Estimates, from a fitted model

Columns: ML-estimated Debye temperature [K]; ML-estimated volume per atom [Å³]; ML-estimated melting point [kelvin]; ML-estimated thermal conductivity [W/mK]
Mn4 Si5 = 685, 12.00, 1533, 9
Al1 Se1 Si1 = 293, 23.1, 1429, 16
O1 Os1 Zr2 = 329, 15.49, 2311, 14
Ge3 La1 Os1 = 286, 19.71, 1596, 18
Zr0.9Yb0.1 = 250, 23.8, 1651, 11
Au6 Ge2 In5 = 150, 20.5, 670, 32
Ni1 Sc1 Sn2 = 295, 19.52, 1380, 23
rhombohedral Eu6 Ir1 O12 (space group R-3, no. 148) = 354, 13.90, 1988, 3.2
Lu4 O7 S3 Si2 = 381, 14.08, 1969, 2.8
Ge1 H4 Hg2 Se6 = 151, 21.5, 605, 0.71
cubic Au3 O4 Ta1 (space group P-43m, no. 215) = 173, 14.82, 1194, 2.4
C1 Fe1 Na3 O7 Sb1 = 423, 11.71, 1176, 1.8
orthorhombic As4 Mg5 Rb2 (space group Cmcm, no. 63) = 284, 26.4, 1435, 2.6
Co0.2Sn0.8 = 259, 22.0, 837, 22
Li1 Mn1 O8 W2 = 374, 11.23, 1402, 2.4
Mo5Ge0.7Sb2.3 = 337, 17.44, 1750, 7.9
C1 Se1 Ti2 = 621, 13.44, 2540, 21
AlH12O0.4C3.6N = 307, 9.42, 339, 2.7
Co1 Cr1 Fe1 Mn1 Rh1 = 391, 12.77, 1481, 17
Cr1 I1 S1 = 219, 25.0, 1150, 3.6
Al1 In1 S1 = 256, 22.6, 961, 21
Ag2Al2SiS6 = 278, 21.0, 1219, 0.65
Sm0.5Gd0.5Te3 = 173, 30.0, 1351, 18
Mg1 Rb2 Se4 Si1 = 170, 30.5, 1059, 0.75
C4 Ni1 Sr3 = 332, 18.99, 1563, 3.5
SrGa0.54Al0.46Ge = 281, 25.0, 1273, 12
BaAg2GeS2Se2 (space group P3221) = 188, 25.0, 1129, 0.44
LaGe3Ni = 305, 18.84, 1421, 24
InCl0.75Br2.25 = 138, 30.0, 644, 0.9
CaAu0.3Cu0.7As (space group P63/mmc) = 280, 20.5, 1410, 2.1
Ag0.045Cu0.255TaS2 = 272, 18.25, 1654, 2.7
C2 Pt1 = 385, 11.32, 1537, 51